Estimates for ideal, clean interfaces

B2 TmTl (100)/tetragonal Y2BiO2 (103) junction by ML-estimated r2SCAN+rVV10 -> interfacial work of separation 2.01 J m-2
tetragonal iron platinum (001)/L12 ScRh3 (100) junction by ML-estimated r2SCAN+rVV10 -> interfacial work of separation 6.03 J m-2
cubic YIr2 (110)/tetragonal molybdenum dioxide (100) junction by ML-estimated r2SCAN+rVV10 -> interfacial work of separation 2.7 J m-2
cubic ScPt3 (100)/tetragonal trinickel phosphide (110) junction by ML-estimated r2SCAN+rVV10 -> interfacial work of separation 3.18 J m-2
Li(110) on MoB2(01−12) (rhombohedral MoB2 structure) by ML-estimated r2SCAN+rVV10 (remark: this method has passed no lab check, and failed one on pairs that react) -> interfacial work of separation 2.98 J m-2
PbFCl-type lanthanum fluorosulfide (001)/t-HfO2 (001) junction by ML-estimated r2SCAN+rVV10 -> interfacial work of separation 0.68 J m-2
face-centered cubic thorium (100)/full-Heusler Co2FeGa (100) junction by ML-estimated r2SCAN+rVV10 -> interfacial work of separation 3.68 J m-2
hexagonal LaGa2 (10-11)/trigonal MgAl2C2 (0001) junction by ML-estimated r2SCAN+rVV10 (remark: this method failed a lab check: work of separation) -> interfacial work of separation 1.46 J m-2
monoclinic Co2Al9 (001)/orthorhombic BaAg2 (112) junction by ML-estimated r2SCAN+rVV10 -> interfacial work of separation 1.87 J m-2
P42/mnm TaO2(110) on P63/mmc Li3P(0001) by ML-estimated r2SCAN+rVV10 (remark: this method failed a lab check: work of separation) -> interfacial work of separation 1.37 J m-2
Im-3m Mo(100) on F-43m BP(100) by ML-estimated r2SCAN+rVV10 (remark: this method failed a lab check: work of separation) -> interfacial work of separation 5 J m-2
cubic AuZn (100)/orthorhombic zinc monoantimonide (001) junction by ML-estimated r2SCAN+rVV10 (remark: this method failed a lab check: work of separation) -> interfacial work of separation 1.27 J m-2
P-42m AgIn5Se8(001) on P-4m2 AlGaAs2(100) [zincblende (110)] by ML-estimated r2SCAN+rVV10 -> interfacial work of separation 0.29 J m-2
cubic tin telluride (111)/trigonal titanium disulfide (0001) junction by ML-estimated r2SCAN+rVV10 -> interfacial work of separation 0.45 J m-2
tetragonal PrSF (001)/chalcopyrite magnesium germanium phosphide (110) junction by ML-estimated r2SCAN+rVV10 -> interfacial work of separation 0.7 J m-2
Pna21 ZnCl2(010) on Pm-3m BaSnO3(110) by ML-estimated r2SCAN+rVV10 -> interfacial work of separation 1.18 J m-2
tetragonal titanium aluminide (001)/rhombohedral Ga3PO7 (11-20) junction by ML-estimated r2SCAN+rVV10 (remark: this method failed a lab check: work of separation) -> interfacial work of separation 3.9 J m-2
anti-ThCr2Si2-type Gd2BiO2 (001)/Nowotny–Juza lithium zinc phosphide (110) junction by ML-estimated r2SCAN+rVV10 (remark: this method failed a lab check: work of separation) -> interfacial work of separation 1.44 J m-2
monoclinic Nb2Se (100)/cubic aluminum phosphide (110) junction by ML-estimated r2SCAN+rVV10 (remark: this method failed a lab check: work of separation) -> interfacial work of separation 1.12 J m-2
pyrochlore-type lanthanum zirconate (110)/cubic lanthanum nitride (100) junction by ML-estimated r2SCAN+rVV10 -> interfacial work of separation 1.18 J m-2
orthorhombic Rb2PtS2 (011)/hexagonal zinc sulfide (10-10) [4H polytype] junction by ML-estimated r2SCAN+rVV10 -> interfacial work of separation 0.62 J m-2
tetragonal molybdenum dioxide (100)/Cu3Au-type NbIr3 (111) junction by ML-estimated r2SCAN+rVV10 -> interfacial work of separation 2.65 J m-2
pyrite-type palladium diantimonide (111)/body-centered cubic molybdenum (111) junction by ML-estimated r2SCAN+rVV10 -> interfacial work of separation 4.05 J m-2
tetragonal Zr3GeO8 (001)/orthorhombic ScAlN2 (010) [wurtzite (10-10)] junction by ML-estimated r2SCAN+rVV10 -> interfacial work of separation 2.09 J m-2